amorphous SiO2/HfO2 interface modified by an oxide layer of 75 at.% Li and 25 at.% In on a cation basis by ML-r2SCAN meta-GGA (remark: a learned potential made the glass; this method failed a lab check; the HfO2 is largely crystalline) → threshold voltage shift -0.760 V
orthorhombic CuGa3N2Se2 (101) surface [Pnma] by ML-r²SCAN+rVV10 → valence band maximum below the vacuum level 5.03 eV
Sr2AuP [Fm-3m] by ML-r²SCAN+rVV10 → hole mass 0.209 m₀
triclinic U2Si4O7(PO4)4 [P-1] by ML-r²SCAN+U (remark: without LO-TO splitting) → ω_max(Γ) 1286 cm^-1